Values estimated by a neural network

With ML-r2SCAN meta-GGA, we obtain for AgSb2Se4 in P2/m a bulk resistivity × electron mean free path of 30.7 ×10⁻¹⁶ Ω m². With ML-r2SCAN meta-GGA, we obtain for LaMgNb2 intermetallic in Pnma a smallest principal plasma frequency of 2.19 eV. Calculations on Na2In8Fe2Re3 in Pmc21 with ML-r2SCAN meta-GGA yield an opaque-surface solar absorptance α_sol of 43.9 %. Calculations on URhGa intermetallic in Aea2 with ML-r2SCAN meta-GGA yield a DOS(E_F) (with SOC) of 0.82 per eV per atom. Calculations on the hafnium magnesium gallium oxide HfMg3Ga2O8 in R-3c with ML-HSE06 hybrid DFT yield an optical refractive index of 1.83. With ML-r2SCAN meta-GGA, we obtain for Sm2Zn2GeO7 in P-42_1m a normal-incidence reflectance below the band gap of 0.101. Calculations on CsCdAlF6 in Imma with ML-r²SCAN shifted to the HSE06 gap yield a direct-transition absorption coefficient α(589 nm) of 0.0 per μm. With ML-r²SCAN+rVV10, we obtain for gallium (010) on top of yttrium monosilicide (111) (remark: this method failed a lab check) an adhesion energy W_ad (capped at twice the metal's surface energy) of 1.90 J/m2. With ML-r2SCAN meta-GGA, we obtain for the copper zirconium tungsten sulfide Cu6ZrWS8 in F-43m a hole–LO-phonon Fröhlich coupling α_h of 0.200. Calculations on BaSr7Si4Te2C8O9 in R3 with ML-HSE06 hybrid DFT yield a bandgap calculated with spin–orbit coupling (SOC) of 2.15 eV. Calculations on the strontium gallium carbide Sr3Ga2C2 in P-3m1 with ML-r2SCAN meta-GGA yield a Debye temperature θ_D of 267 K. With ML-r²SCAN+rVV10, we obtain for amorphous Sc68Cu21Hf11 oxide (remark: a learned potential made the glass) an average bond length d_avg of 2.103 Å.